Predictions of a model fitted to DFT for known or invented materials

ML-r²SCAN+rVV10 predicts that Ti5Se6 in C2/m has a shear modulus of elasticity of 54 GPa.
ML-r²SCAN+U gives NiCr3O9 in Cc a shear modulus of elasticity of 22.9 GPa.